Within ML-DFT (r2SCAN), Ta2Ru3Sn2 (R3m) is found to have a static relative permittivity of 52.